Compound & Space group & Theory & Remark & Result \\
\hline
trigonal Sr₉Sb₃N₂ & #164 & ML-r2SCAN meta-GGA & - & bulk modulus 38.4 GPa \\
amorphous Ti49Al20La17Si14 oxide & - & ML-r²SCAN+rVV10 & a learned potential made the glass & formation energy -3.35 eV/atom \\